Estimated by a model fitted to DFT

[ML-predicted r2SCAN] ZrO2 in P42/nmc, Sn migration by the interstitial mechanism, tetragonal, charge +4: migration barrier = 2.7 eV
[estimated r2SCAN] hexagonal beryllium monoxide in P63mc, vanadium hopping between interstitial positions, wurtzite, q=+2: migration barrier = 2.09 eV